Output of a DFT surrogate for possibly hypothetical materials (not simulated directly).

[ML-r2SCAN] largely disordered Au3Ca on amorphous HfO2 with 2 O/nm² between them (remark: a learned potential made the glass): rigid work of separation = 2.67 J/m^2
[ML-r2SCAN] Ca3Ta on amorphous ZrO2 (remark: a learned potential made the glass): rigid work of separation = 3.48 J/m^2
[ML-r2SCAN] Mg3Re on amorphous HfO2 (remark: a learned potential made the glass): rigid work of separation = 1.97 J/m^2
[ML-r2SCAN] film of MgZr on a-SiO2 (remark: a learned potential made the glass): rigid work of separation = 1.35 J/m^2
[ML-r2SCAN] film of largely disordered RuLa on a-Al2O3 (remark: a learned potential made the glass): rigid work of separation = 3.28 J/m^2
[ML-r2SCAN] film of BiCd on a-HfO2 (remark: a learned potential made the glass): rigid work of separation = 0.41 J/m^2
[ML-r2SCAN] film of crystalline YZrN2 on a-HfO2, with 2 interfacial O atoms per nm² (remark: a learned potential made the glass): rigid work of separation = 3.87 J/m^2
[ML-r2SCAN] film of Sr3Mo on a-HfSiO4 (remark: a learned potential made the glass): rigid work of separation = 2.67 J/m^2
[ML-r2SCAN] film of crystalline TaZrN2 on a-HfO2 (remark: a learned potential made the glass): rigid work of separation = 1.23 J/m^2
[ML-r2SCAN] film of Ag3In on a-ZrO2 (remark: a learned potential made the glass): rigid work of separation = 0.53 J/m^2
[ML-r2SCAN] film of Mg3W on a-SiO2 (remark: a learned potential made the glass): rigid work of separation = 1.26 J/m^2
[ML-r2SCAN] film of Ir3Ti on a-HfSiO4 (remark: a learned potential made the glass): rigid work of separation = 1.47 J/m^2
[ML-r2SCAN] crystalline Mn3TiC4 on amorphous HfO2 (remark: a learned potential made the glass): rigid work of separation = 1.50 J/m^2
[ML-r2SCAN] film of Al3Ti on a-SiO2 (remark: a learned potential made the glass): rigid work of separation = 0.80 J/m^2
[ML-r2SCAN] film of largely disordered Sr3Ir on a-Al2O3, with 7 interfacial O atoms per nm² (remark: a learned potential made the glass): rigid work of separation = 2.38 J/m^2
[ML-r2SCAN] film of AlFe on a-Al2O3 (remark: a learned potential made the glass): rigid work of separation = 1.60 J/m^2
[ML-r2SCAN] film of Sc3Hf on a-ZrO2 (remark: a learned potential made the glass): rigid work of separation = 4.93 J/m^2
[ML-r2SCAN] film of largely disordered Al3Ni on a-ZrO2, with 4.5 interfacial O atoms per nm² (remark: a learned potential made the glass): rigid work of separation = 3.27 J/m^2
[ML-r2SCAN] film of crystalline Sc3Zr on a-ZrO2, with 4.5 interfacial O atoms per nm² (remark: a learned potential made the glass): rigid work of separation = 4.48 J/m^2
[ML-r2SCAN] film of crystalline Sn on a-ZrO2 (remark: a learned potential made the glass): rigid work of separation = 0.50 J/m^2
[ML-r2SCAN] film of Al3Sn on a-ZrO2 (remark: a learned potential made the glass): rigid work of separation = 1.81 J/m^2
[ML-r2SCAN] Os3Mg on amorphous SiO2 (remark: a learned potential made the glass): rigid work of separation = 1.49 J/m^2
[ML-r2SCAN] film of PdTc on a-ZrO2 (remark: a learned potential made the glass): rigid work of separation = 1.63 J/m^2
[ML-r2SCAN] AlW on amorphous Al2O3 with 7 O/nm² between them (remark: a learned potential made the glass): rigid work of separation = 2.36 J/m^2